| compound | space group | theory | result |
|---|---|---|---|
| Y$_3$Hf$_2$V | P4/mmm | ML-DFT (r2SCAN) | energy of cohesion 4.8 eV atom⁻¹ |
| Na$_6$Br$_5$Cl | C2/m | ML-r²SCAN+rVV10 | m$_e$*[001] 0.3 mₑ |